Values estimated by a neural network for materials that may not exist

interface of Al0.875Ga0.125As with In0.125Ga0.875As0.25P0.75 (substrate: GaAs(001)) | ML-HSE06 + spin-orbit coupling (remark: this method failed a lab check) | Ev(Al0.875Ga0.125As) - Ev(In0.125Ga0.875As0.25P0.75) -0.3 eV
interface of Al0.125Ga0.875As with AlP (substrate: GaAs(001)) | ML-HSE06 + spin-orbit coupling (remark: this method failed a lab check) | Ev(Al0.125Ga0.875As) - Ev(AlP) 0.9 eV
In0.75Ga0.25As/In0.4375Al0.1875Ga0.375As0.875P0.125 on InP(001) | ML-HSE06 + spin-orbit coupling (remark: this method failed a lab check) | Ev(In0.75Ga0.25As) - Ev(In0.4375Al0.1875Ga0.375As0.875P0.125) 0.2 eV
interface of Hg0.6875Mg0.3125Te with Cd0.875Mg0.125Te (substrate: CdTe(001)) | ML-HSE06 + spin-orbit coupling (remark: this method failed a lab check) | Ev(Hg0.6875Mg0.3125Te) - Ev(Cd0.875Mg0.125Te) 0.2 eV
interface of Si with Al0.5Ga0.5As0.9375P0.0625 (substrate: Si0.40625Ge0.59375(001)) | ML-HSE06 + spin-orbit coupling (remark: this method failed a lab check) | Ev(Si) - Ev(Al0.5Ga0.5As0.9375P0.0625) 0.1 eV
Si0.5625Ge0.4375/In0.375Ga0.625P on Ge(110) | ML-HSE06 + spin-orbit coupling (remark: this method failed a lab check) | Ev(Si0.5625Ge0.4375) - Ev(In0.375Ga0.625P) 0.6 eV
interface of CdSe0.125Te0.875 with Hg0.375Cd0.625Se0.5625Te0.4375 (substrate: CdTe(001)) | ML-HSE06 + spin-orbit coupling (remark: this method failed a lab check) | Ev(CdSe0.125Te0.875) - Ev(Hg0.375Cd0.625Se0.5625Te0.4375) 0.0 eV
In0.1875Al0.75Ga0.0625As/InAs0.25P0.75 on InP(110) | ML-HSE06 + spin-orbit coupling (remark: this method failed a lab check) | Ev(In0.1875Al0.75Ga0.0625As) - Ev(InAs0.25P0.75) 0.0 eV
interface of In0.8125Ga0.1875As0.625Sb0.375 with In0.875Ga0.125As0.875Sb0.125 (substrate: CdSe0.8125Te0.1875(110)) | ML-HSE06 + spin-orbit coupling (remark: this method failed a lab check) | Ev(In0.8125Ga0.1875As0.625Sb0.375) - Ev(In0.875Ga0.125As0.875Sb0.125) 0.2 eV
AlAs0.1875P0.8125/GaAs on GaAs(001) | ML-HSE06 + spin-orbit coupling (remark: this method failed a lab check) | Ev(AlAs0.1875P0.8125) - Ev(GaAs) -0.8 eV
interface of GaAs with GaAs0.4375Sb0.5625 (substrate: InP(001)) | ML-HSE06 + spin-orbit coupling (remark: this method failed a lab check) | Ev(GaAs) - Ev(GaAs0.4375Sb0.5625) -0.3 eV
interface of In0.375Ga0.625As0.5625P0.4375 with Al0.1875Ga0.8125As0.625P0.375 (substrate: GaAs(001)) | ML-HSE06 + spin-orbit coupling (remark: this method failed a lab check) | Ev(In0.375Ga0.625As0.5625P0.4375) - Ev(Al0.1875Ga0.8125As0.625P0.375) 0.1 eV